Properties predicted by machine learning for possibly hypothetical materials:

Sr2BiAlS5 (space group P-3m1) by ML-r²SCAN+rVV10 => estimated smallest valence-to-conduction band separation at the same k-point 2.0 eV
Tl2Co(SO4)2·6H2O Tutton salt by ML-r²SCAN+U => estimated smallest valence-to-conduction band separation at the same k-point 4.1 eV